Surrogate-model predictions

formula & functional & separation work [J m-2] \\
\hline
Imma Ca3GeO(110)/P6_3/mmc InGaO3(0001) interface & ML-predicted r2SCAN+rVV10 & 2.08 \\